Machine-learning estimates for possibly hypothetical materials (not first-principles results)

Crystal & Space group & Functional & States at the Fermi level [per eV per atom] \\
\hline
monoclinic Br6CoCs2Cu & P2/m, No. 10 & ML-r2SCAN+U+rVV10 & 0.208 \\
Sr3PtIn2 & Pnma & ML-DFT-r2SCAN & 0.71 \\